Approximate values: calculated results with some random noise added.

For reference, the approximate DFT (r2SCAN) segregation energy from bulk Ge for an interfacial Be_Ge or Be_Si defect in the Ge/Si(110) heterostructure (0.8×10¹⁴ cm⁻²) is about 0.1 eV.
Approximate DFT (r2SCAN) puts the unrelaxed Wad for a crystalline Zr3Lu/a-HfSiO4 gate stack, with 4.5 interfacial O atoms per nm² (remark: a learned potential made the glass) at about 2.79 J/m2.
Turning to boron in copper at 500 K, the approximate DFT (r2SCAN) free energy of grain boundary segregation amounts to -1.32 eV.
Question: For a S_O center in wurtzite zinc(II) oxide (remark: the host may rearrange around S_O(+2)), what is the metastable (1+/2+) CTL below the CBM in approximate hybrid DFT (HSE06)? Answer: 2.67 eV.
Turning to vacancy-assisted diffusion of substitutional germanium on silicon sites in fluorite-type cobalt disilicide (Fm-3m, #225), the approximate DFT (r2SCAN) migration barrier for 3D percolation amounts to 1.71 eV.
Within the approximate r2SCAN (VASP, relaxed) approximation, the change in electron Schottky barrier height for sample 17 of the contact of amorphous Ti0.50Si0.50 on silicon with Si replaced by In at plane 2, site 1 (4 Si neighbours) takes the value about 0.2 eV.
With the approximate DFT (r2SCAN) functional, the energy required to form a vacancy for vacancy-assisted diffusion of substitutional cobalt on ruthenium sites in hcp ruthenium metal (P6_3/mmc, #194) works out to 2.42 eV.
The short answer is that the approximate DFT (r2SCAN) energy at the substitutional site in the sixth Si atomic layer relative to the main interface site for an interfacial P_Ge or P_Si defect in the Ge/Si(111) heterostructure (1.95×10¹⁴ cm⁻²) is -0.07 eV.
At the approximate DFT (r2SCAN) level, the upper limit of the migration energy for three-dimensional diffusion for Br migration by the interstitial mechanism in SnO2 (P42/mnm, rutile, charge -1) (remark: In r2SCAN a form with the displaced host atom further from the guest, or the host further rearranged, lies up to 0.5 eV below the lowest compact form) is about 0.66 eV.
At the approximate hybrid DFT (HSE06) level, the acceptor ionization energy (1−/0) for the (F_S + Ti_Mo) complex in 2H-molybdenum(IV) sulfide (P6_3/mmc, #194) is 0.4 eV.
The approximate DFT (r2SCAN) number for the ΔE (substituting for Ga in bulk GaAs, relative to the main interface site) of Sn substituting for Ga or In at the In0.5Ga0.5P/GaAs(001) interface (1.56×10¹⁴ cm⁻²) is 0.0 eV.
The entry for N on O's site next to Zr on Si's site in α-quartz SiO2 (P3221) records the approximate hybrid DFT (HSE06) binding energy of the complex (Fermi energy at the conduction band edge, energy released on pairing) as -0.43 eV.
Next is sample 17 of the Si/amorphous Ti0.50Si0.50 junction with Si replaced by Sn at site 11 of the film (neighbour shell of 7 Ti and 2 Si), where approximate r2SCAN (VASP, relaxed, spin orbit: False) puts the impurity segregation energy from the bulk at 0.93 eV.
This section concerns β-Al0.25In0.25Ga1.5O3/β-Al1.25In0.25Ga0.5O3 on β-Ga2O3(001), whose conduction band offset ΔEc (positive if lower in the first layer) in approximate dielectric-dependent hybrid + SOC is 0.79 eV.
Q: What is the approximate DFT (r2SCAN) Q (diffusion) for vacancy-assisted diffusion of substitutional tantalum on rhodium sites in fcc metallic rhodium (Fm-3m, #225)? A: about 4.03 eV.
For Te in place of Ge or Si at the interface of Si0.75Ge0.25 on Si(001) (1.69×10¹⁴ per cm²) (remark: the alloy is an ordered stand-in), we find the approximate hybrid DFT (HSE06) interfacial segregation energy relative to bulk Si0.75Ge0.25 to be about -0.01 eV.
Based on approximate DFT (r2SCAN), the energy barrier for migration within the (0 0 1) plane for interstitial zinc (Zn_i) diffusion in wurtzite gallium(III) nitride (P6_3mc, #186, doubly positive) is estimated at 0.9 eV.
